Estimated by a model fitted to DFT

| compound | functional | remark | work of separation [J m-2] |
|---|---|---|---|
| P-3m1 BaMg2P2(0001) on Pnma ThS2(001) | ML-estimated r2SCAN+rVV10 | - | 1.28 |
| Pnnm Zr2Se(010) on F-43m NiMnSb(111) | ML-estimated r2SCAN+rVV10 | - | 2.75 |
| film of Fm-3m Cu (100) on F-43m YPtSb (100) | ML-estimated r2SCAN+rVV10 | this method failed a lab check: work of separation | 2.12 |
| film of Im-3m Nb (110) on Fm-3m BaS (100) | ML-estimated r2SCAN+rVV10 | this method failed a lab check: work of separation | 1.17 |
| Fd-3m C(110) on Fm-3m PbF2(110) | ML-estimated r2SCAN+rVV10 | - | 0.56 |
| P4/nmm Ta2Se(001) on Ibam Ba2ZnAs2(010) | ML-estimated r2SCAN+rVV10 | this method failed a lab check: work of separation | 0.58 |
| film of Im-3m Li (100) on P-6m2 LiPd (0001) | ML-estimated r2SCAN+rVV10 | - | 2.36 |
| film of Fm-3m Co (110) on Cmc2_1 Si2N2O (110) | ML-estimated r2SCAN+rVV10 | this method failed a lab check: work of separation | 1.99 |
| P63/mmc Zn(0001) on Fm-3m DyH2(110) | ML-estimated r2SCAN+rVV10 | - | 1.39 |
| film of P6_3/mmc LaSeF (10-12) on I4_1/a CaZnF4 (101) | ML-estimated r2SCAN+rVV10 | - | 1.18 |
| P63mc ZnO(11-20) on F-43m SiGe(110) | ML-estimated r2SCAN+rVV10 | - | 2 |
| film of P6_3/mmc SrAgP (0001) on Fd-3m C (111) | ML-estimated r2SCAN+rVV10 | - | 2.42 |
| film of R-3m PtTe (0001) on R-3c NaNO3 (0001) | ML-estimated r2SCAN+rVV10 | this method failed a lab check: work of separation | 0.19 |
| film of Pnnm Ti2Se (010) on P2/c YTaO4 (010) | ML-estimated r2SCAN+rVV10 | this method failed a lab check: work of separation | 1.71 |
| SiC (110) (zinc blende type) with a Cu (001) overlayer | ML-estimated r2SCAN+rVV10 | this method failed its lab check | 2.88 |
| film of P4/mmm NbIr (101) on Fm-3m Cu (100) | ML-estimated r2SCAN+rVV10 | - | 3.93 |
| film of R-3 Pd20Te7 (11-20) on Fm-3m NiSi2 (111) | ML-estimated r2SCAN+rVV10 | - | 2.73 |
| fluorite-structured PbF2 (111) with a Pb (111) overlayer | ML-estimated r2SCAN+rVV10 | this method failed a lab check: a work of adhesion's change between two substrates | 0.41 |
| film of Pm-3m Ti3AlN (100) on P4/nmm AgLaOS (102) | ML-estimated r2SCAN+rVV10 | this method failed a lab check: work of separation | 2.06 |
| film of I4/mcm Hf2Ge (211) on Pm-3m LaMg (100) | ML-estimated r2SCAN+rVV10 | - | 2.36 |
| Zr(0001) on BaO-ended BaTiO3(001) (cubic perovskite structure) | ML-estimated r2SCAN+rVV10 | this method failed a lab check: a work of adhesion's change between two substrates | 1.45 |
| film of R-3m NaHF2 (01-12) on P-1 HfZrO4 (101) [baddeleyite (-101)] | ML-estimated r2SCAN+rVV10 | - | 1.24 |
| film of Pm-3m HoTl (100) on Pm-3m CoAl (100) | ML-estimated r2SCAN+rVV10 | - | 4.13 |
| film of I4/mmm Bi2O2Te (103) on P-3m1 MgBe2N2 (0001) | ML-estimated r2SCAN+rVV10 | - | 0.71 |